Machine-learning estimates for materials that may not exist (not simulated directly)

When Y3BeB5 (R32, rhombohedral) is calculated with ML-r²SCAN+rVV10, the estimated VBM–CBM gap is 0.00 eV.
We ran ML-DFT-r2SCAN on Hf3N (P2/m, monoclinic) and found that its estimated VBM–CBM gap is 0.00 eV.
When Y8PtP3Se4 (Cmc21, orthorhombic) is calculated with ML-DFT-r2SCAN, the estimated VBM–CBM gap is 0.00 eV.
We ran ML-DFT-r2SCAN on BaPt2Zn5 (Immm, orthorhombic) and found that its estimated VBM–CBM gap is 0.00 eV.